In place of calculations or measurements, all entries below give a machine-learned model's estimate of what the named method would yield. Some random noise has been added.

Turning to the TiNi2Ga (relaxed from COD 1522461)/Si(001) heterointerface hosting P substituting for Si (remark: an idealized interface), the ML-estimated r2SCAN segregation energy (final minus initial energy as the dopant leaves the semiconductor interior for the best interface site) amounts to -0.74 eV.
The ML-estimated HSE06 prediction for the capture energy (drop in energy on adding one neutral interstitial to the neutral cluster) of the defect in silicon made by adding interstitial Cu to the Ge2V cluster is about 3.97 eV.
This section concerns a film of Ir(001) on Al2O3(100) (β-gallia structure) with a sheet density of 6.1e14 N atoms per cm² at the interface (remark: not checked against measurements), whose interfacial work of separation (both surfaces relaxed, impurity retained by the one that binds it more strongly) in ML-estimated r2SCAN is 0.2 J/m².
With ML-estimated HSE06, the defect binding energy (pair and separate parts all uncharged, positive means bound) for one Zr atom in place of a host Si atom as a nearest neighbour of substitutional Bi in silicon is 1.7 eV.
For a system consisting of the vacancy-dopant cluster N3MgV in silicon (remark: all defects neutral), the ML-estimated HSE06 overall binding energy is about 8.42 eV.
We consider a vacant site bordered by two C and one Zn in substitutional positions in Ge (Fd-3m) (remark: all defects neutral), for which the ML-estimated HSE06 total vacancy-dopant binding energy is 1.31 eV.
Note that the ML-estimated r2SCAN interfacial work of separation (both surfaces relaxed, impurity retained by the one that binds it more strongly) for an overlayer of Ni(001) on MgO(001) (rock salt structure) with Ti at a coverage of 1/3 ML at the buried interface (remark: not checked against measurements) is 0.89 J/m2.
